Estimates, from a fitted model

Columns: ML-estimated elastic stiffness constant C33 [gigapascals]; ML-estimated ΔH_f [eV/at.]; ML-estimated volume per atom V₀ [Å³]
Ru₀.₉₄Fe₀.₀₆ (P6₃/mmc) 572 0.02 13.53
Be₆Ga₃N₇ 421 -0.96 8.34
Rb₄MnBr₆ 29.9 -1.85 36.3
F₂ 11.0 -0.22 15.15
CoCl 47.8 -0.71 18.67
Se0.95Te0.05 70 0.02 27.7
SrTm₂ZrV₂O₁₁ 209 -3.28 13.76
Hf₂NiAl₄Ge₂ 228 -0.59 16.48
GeC 405 0.12 11.92
Y₂Cd₃Ga₄ 131 -0.46 20.6
CaAu₀.₁Mg₁.₉ 63 -0.16 28.5
CsTcO₄ (I4₁/a) 28.2 -1.78 20.7
BaBrCl 50 -2.83 31.3